# A fitted model's guesses for possibly hypothetical materials (not first-principles results)

We ran ML-r2SCAN+U on SrCrReO6 (P312) and found that its hole mass is 6.4 m_e.

We ran ML-HSE06 + SOC on AuHg2GaS4 (I-42m) and found that its hole mass is 0.85 m_e.

We ran ML-r2SCAN+rVV10 on Ac8H13NO6 (P21) and found that its hole mass is 2.60 m_e.

We ran ML-r2SCAN+rVV10 on BaGd2Te4 (Pnma) and found that its hole mass is 0.59 m_e.

When LiIn2VO6 (P-1) is calculated with ML-DFT (r2SCAN), the hole mass is 4.7 m_e.

When Y3ScTi4O14 (C2/c) is calculated with ML-DFT (r2SCAN), the hole mass is 2.49 m_e.

When RbPoO(P2O7) (P21/c) is calculated with ML-r2SCAN+U, the hole mass is 6.1 m_e.

When C14H38As4NiO10 (P-1) is calculated with ML-r2SCAN+rVV10, the hole mass is 21.0 m_e.

When Fr2Tl2Ga2SnI10 (P21/c) is calculated with ML-r2SCAN+rVV10, the hole mass is 1.29 m_e.

We ran ML-DFT (r2SCAN) on LiCa3Be2InSe7 (R3) and found that its hole mass is 1.30 m_e.

We ran ML-r2SCAN+rVV10 on Mg2Cd2Si2H2O9 (Imm2) and found that its hole mass is 4.6 m_e.

When C12H22CdCl2O4S2 (P-1) is calculated with ML-r2SCAN+rVV10, the hole mass is 10.1 m_e.

We ran ML-DFT (r2SCAN) on Sr5Ga6As3BrO21 (P3) and found that its hole mass is 10.8 m_e.

We ran ML-r2SCAN+rVV10 on (Li3O)(LiCl)Cl (P21/c) and found that its hole mass is 6.9 m_e.

We ran ML-r2SCAN+rVV10 on Sc7InI13 (P3) and found that its hole mass is 5.8 m_e.

When CsMnIrH6 (P21/c) is calculated with ML-DFT (r2SCAN), the hole mass is 11.5 m_e.

When Al14ZnCd3Cu7O32 (P32) is calculated with ML-hybrid DFT (HSE06), the hole mass is 9.0 m_e.

We ran ML-r2SCAN+rVV10 on Mg3(TeO3)2Br2 (C2/m) and found that its hole mass is 2.31 m_e.

We ran ML-r2SCAN+rVV10 on Cr2S2ClBr (Pmm2) and found that its hole mass is 0.80 m_e.

We ran ML-DFT (r2SCAN) on H2MnPuO6 (Fm-3m) and found that its hole mass is 1.70 m_e.

We ran ML-r2SCAN+U on KTlMnCl4 (Pc) and found that its hole mass is 5.1 m_e.

When MnScF6 (C2221) is calculated with ML-DFT (r2SCAN), the hole mass is 6.5 m_e.

We ran ML-r2SCAN+rVV10, averaged at 300 K on Cd3YN3 (P4/mmm) and found that its mean hole mass is 0.65 mₑ.

When RbCuPSeS2 (C2/m) is calculated with ML-r2SCAN+rVV10, the hole mass is 1.90 m_e.

When Fr2SbH (I4mm) is calculated with ML-r2SCAN+rVV10, the hole mass is 1.34 m_e.

We ran ML-r2SCAN, averaged at 300 K, over all directions on BaTl2H4O2 (I4/mmm) and found that its mean hole mass is 0.57 mₑ.

When MgScInF6 (P1) is calculated with ML-r2SCAN+rVV10, the hole mass is 2.59 m_e.

We ran ML-r2SCAN+rVV10 on C7H4AgNO5 (P21/c) and found that its hole mass is 6.5 m_e.

When CsPtThSe3 (P-1) is calculated with ML-r2SCAN+rVV10, the hole mass is 1.97 m_e.

We ran ML-DFT (r2SCAN) on Li2Zn3(SeO3)4 (P-1) and found that its hole mass is 6.0 m_e.

We ran ML-r2SCAN+U on Zn6FeRhO9 (P63/mmc) and found that its hole mass is 4.6 m_e.

We ran ML-DFT (r2SCAN) on YNbO4 (Cmmm) and found that its hole mass is 1.97 m_e.